These calculated values have been blurred a little, so none is exact.

For reference, the approximate DFT-r2SCAN acceptor ionization energy (0/−) for a Na-for-Cu substitution complexed with a Zn-for-Cu substitution in cuprite Cu2O is 0.9 eV.
Using approximate r2SCAN+rVV10 with HSE06 band edges, we find that the conduction band step from Cu2CdGeSe4 to CaS for the CaS(100) (Fm-3m)/Cu2CdGeSe4(001) (I-42m) heterojunction is 1.4 eV.
Based on approximate DFT-HSE06, the pairing energy (Mg_Si^2- + Mg_Si^2- → (Mg_Si–Mg_Si)^4-, isolated defects minus complex) for a Mg-for-Si substitution complexed with a Mg-for-Si substitution in α-quartz SiO2 (remark: Mg_Si–Mg_Si(-4) may not be converged; Mg_Si–Mg_Si can rearrange into a lower defect) is estimated at about -2.91 eV.
For the ideal work of separation (unrelaxed) of a graphite contact to monolayer SnS2, approximate r2SCAN+rVV10 yields about 0.32 J/m².
